Estimates, from a fitted model

Columns: ML-estimated average volume per atom [Å³]; ML-estimated formation enthalpy per atom [eV/atom]
Ca0.5Th0.5 = 36, 0.00
Np10IH5N2Cl2 = 18.9, -0.9
SrTh2S5 = 24, -2.3
UMnSi2 = 16.3, -0.50
La1.6ThB0.4O5 = 15.1, -3.8
UZn2Si2 = 17.7, -0.36
Am0.5Sc0.5BrO = 20, -3.0
Th2BiAs2 = 28, -1.2
UMo2O4 = 12.4, -2.4
PuH8Sn4Cl2O3 = 16.3, -0.9
Np2CBr [P63/mmc] = 21, -1.0
UP1.8As0.2H2CO9 = 13.1, -2.3
ThFe2O10 = 15.6, -1.5
EuZn4Th = 22, -0.36
Rb2PoI6 = 44, -0.9
CsUAgO3 = 18.9, -2.5
PaFe2CuCl13 = 26, -1.3
Th0.1Ce2.9AlN0.95 = 25, -0.9
Rb2URh3Se6 = 25, -1.0
KUBO5 = 14.9, -2.9
SrNp3Cu3P3S5 = 19.4, -1.3